Rough figures, taken from calculations and perturbed at random

When a nearest-neighbor pair of a vacant W site and a Mo atom occupying a W site in bulk 2H-WSe2 is calculated with approximate HSE06, the binding energy with pair and constituents neutral is 0.17 eV.

We ran approximate HSE06 on the first-neighbour pair formed by O on the N sublattice and one C atom in place of a host N atom in zinc-blende BN (remark: at or just beyond a band edge in HSE06) and found that its thermodynamic 0/-2 level above the valence band is 5.98 eV.

When diffusing As interstitials carrying total charge +3 in In2O3 (bixbyite) is calculated with approximate HSE06, the migration enthalpy (in all three dimensions) is 1.57 eV.

When one P atom in place of a host Si atom as a nearest neighbour of O occupying one C site in 4H-SiC is calculated with approximate HSE06, the reaction energy gain for O_C(0) + P_Si(+1) → O_C–P_Si(+1) is 1.51 eV.

When substitutional chlorine on the oxygen sublattice paired with a zinc atom occupying a copper site in cuprite Cu2O is calculated with approximate HSE06 (remark: the host may rearrange around Cl_O–Zn_Cu(-1)), the transition level below conduction band (0/-1) is 0.68 eV.

We ran approximate r2SCAN on Ga migration by the vacancy mechanism in TiC in Fm-3m (rock-salt, on Ti's site, paired with a vacancy of Ti) (remark: The search reached its limit of time before it had tried every likely hop, so a lower path is likelier than usual; In r2SCAN the search met a form with two or more host atoms on other elements' sites, 3.9 eV under the path's top; The C atoms round a vacancy of Ti can bond to each other in many ways, of which a search meets only some) and found that its hopping barrier for long-range diffusion (in all three dimensions) is 7.33 eV.

We ran approximate HSE06 on the 1NN complex of a single S atom replacing O with the In-on-Zn substitution in wurtzite ZnO and found that its binding energy (positive if they attract) (Fermi level at mid-gap) is -0.46 eV.

We ran approximate r2SCAN on Mg on Ni moving with a neighbouring V_Ni in NiSi (orthorhombic) (remark: 2 of the search's elastic bands or relaxations gave no result, which could hide a lower path) and found that its activation energy for migration (along [0 1 0]) is 2.33 eV.

When a missing La atom next to a V_O vacancy in rhombohedral LaAlO3 is calculated with approximate HSE06, the energy lowering upon pairing, v_La(-2) + v_O(+2) → v_La–v_O(0) is 1.1 eV.

We ran approximate HSE06 on the Ge_Zr substitutional defect next to Al at a site normally held by Zr in monoclinic ZrO2 in P21/c and found that its complex binding energy for total charge 0 is 0.81 eV.

We ran approximate HSE06 on Ga on Sn's site next to Nb on Sn's site in rutile SnO2 and found that its ε(+1/0) referenced to the valence band edge is 0.55 eV.

When substitutional tellurium on the silicon sublattice beside substitutional antimony on the silicon sublattice in diamond cubic Si in Fd-3m is calculated with approximate HSE06, the binding energy (positive if they attract) (between neutral defects) is 0.59 eV.

We ran approximate HSE06 on Cr in interstitial configuration, q = +1 in zinc-blende AlAs (unpaired electrons: 5) and found that its migration barrier (in all three dimensions) is 0.57 eV.

When substitutional C on the O site and F occupying one O site on neighbouring sites in monoclinic HfO2 in P21/c is calculated with approximate HSE06, the thermodynamic +2/-1 level above the valence band is 2.49 eV.

We ran approximate HSE06 on the nearest-neighbour pair of a single Li atom replacing Al and a single C atom replacing N in wurtzite AlN (remark: C_N–Li_Al(+3) can rearrange into a lower defect; C_N–Li_Al can rearrange into a lower defect) and found that its stabilization energy of the pair in C_N(+1) + Li_Al(+1) + h⁺ → C_N–Li_Al(+3) is 5.64 eV.

When the F_O-P_Si complex in HfSiO4 in I41/amd is calculated with approximate HSE06, the neutral-state association energy is 3.72 eV.